# Predictions of a model fitted to DFT for real and hypothetical materials

Li₄SiO₄ (tetralithium orthosilicate) (space group Cmcm, No. 63), vacant Si site, under the most favorable growth conditions for the defect
functional: ML-r2SCAN with HSE06 band edges
remark: further charges may be stable
formation energy with Fermi level in mid gap: 3.37 eV